Task: estimate the ML-DFT (r2SCAN) result for CuMn2Si3 in P6/mmm.
Answer: elastic modulus 229 GPa